PdSnAu6 (P4/mmm); ML-DFT-r2SCAN; B 139 GPa
monoclinic Sc6SbP3S2 (C2/m); ML-DFT-r2SCAN; B 95 GPa
Cs2AcSc3Zn3F20 (Pnma); ML-DFT-r2SCAN; B 55 GPa
Sc2Pd2AsPO2 (P4mm); ML-DFT-r2SCAN; B 104 GPa
Mo(BO3)2 (C2/m); ML-r2SCAN+rVV10; B 37 GPa
orthorhombic Pa3PtO7 (Cmcm); ML-DFT-r2SCAN; B 188 GPa
orthorhombic Pd3Pt4Sn (Pmma); ML-DFT-r2SCAN; B 215 GPa
tetragonal Ta3IrMo2 (P4/mmm); ML-DFT-r2SCAN; B 261 GPa
rhombohedral Zr8TaTiN7 (R-3m); ML-DFT-r2SCAN; B 221 GPa
ThRu4B4 (P6mm); ML-DFT-r2SCAN; B 262 GPa
monoclinic Mg2Ni2In3Ge (Cm); ML-DFT-r2SCAN; B 79 GPa
monoclinic LiCuMn2O6 (Cm); ML-r2SCAN+U; B 106 GPa